Provenance: each value below was estimated by a machine-learned model emulating the named method, and none was calculated or measured. Some random noise has been added.

[ML-HSE06 hybrid DFT] The complex binding energy (positive = bound) for neutral defects for an oxygen vacancy paired with palladium incorporated on the lanthanum sublattice (VO–PdLa) in hexagonal lanthanum oxide (No. 164) is 1.7 eV.
What does ML-HSE06 hybrid DFT give for the pair binding strength (energy by which the neutral pair lies below its separate neutral constituents) of substitutional oxygen on the Se site next to a single manganese adatom in 1L tungsten diselenide? about 1.29 eV.
Within the ML-HSE06 hybrid DFT approximation, the pairing energy (neutral pair from neutral constituents, positive = bound) for Ag on B's site next to Si on N's site in h-BN (P63/mmc) takes the value 5.1 eV.
For reference, the ML-HSE06 hybrid DFT binding energy Eb for neutral pair from neutral constituents (isolated defects minus complex) for the Ti(Zn)–Bi(Zn) center in cubic zinc sulfide is about 1.42 eV.
Density functional theory with ML-HSE06 hybrid DFT puts the binding energy of the complex for neutral pair from neutral constituents (positive if bound) for a vacancy of Si next to Au on Zr's site in ZrSiO4 (I41/amd) at 2.82 eV.
Method: ML-HSE06 hybrid DFT; property: pair binding energy (> 0 is attractive) for neutral pair from neutral constituents; structure: an interstitial Hf atom complexed with an interstitial Ti atom in AlN; value: about 0.5 eV.
For the complex formed by a substitutional Ge impurity at the Cu site and a substitutional As impurity at the O site in cuprite (cuprous oxide), we find the ML-HSE06 hybrid DFT Eb (isolated defects minus complex) for neutral pair from neutral constituents to be 1.5 eV.
In this work, the binding energy (positive if they attract) (between neutral defects) for the Mn_i–Sn_B complex in h-BN (P63/mmc) at the ML-HSE06 hybrid DFT level is 2.28 eV.
